Surrogate-model predictions

We ran surrogate r²SCAN+rVV10 on Pbam Bi2Al4O9(100) on P42/mnm CoF2(100) and found that its work of separation (WoS) is 0.4 J/m².
We ran surrogate r²SCAN+rVV10 on Pm-3m BaNbO3(100) on I-4 Cu2ZnGeTe4(001) (remark: this method failed a lab check: work of separation) and found that its work of separation (WoS) is 1.62 J/m².
When TiN (001) in contact with ZnGa₂O₄ (001) (spinel type) is calculated with surrogate r²SCAN+rVV10 (remark: this method failed a lab check: a work of adhesion's change between two substrates), the interfacial cleavage energy is 2.11 J/m².
We ran surrogate r²SCAN+rVV10 on DyH₂ (111) (Fm3̄m) grown on MoP (101̄0) (P6̄m2) and found that its work of separation (WoS) is 2.46 J/m².
We ran surrogate r²SCAN+rVV10 on HfMo₂ (110) (Fd3̄m) grown on Li₂Se (110) (Fm3̄m) (remark: this method failed a lab check: work of separation) and found that its work of separation (WoS) is 1.55 J/m².
When Ge (110) (Fd3̄m) grown on CaZrO₃ (001) (Pnma) is calculated with surrogate r²SCAN+rVV10, the work of separation (WoS) is 1.28 J/m².
We ran surrogate r²SCAN+rVV10 on TaSe₃ (001) (P2₁/m) grown on Na₂O (111) (Fm3̄m) (remark: this method failed a lab check: work of separation) and found that its work of separation (WoS) is 0.47 J/m².
When Pnma Ir3Si4(100) on P63/mmc Ti(10-11) is calculated with surrogate r²SCAN+rVV10, the work of separation (WoS) is 4.48 J/m².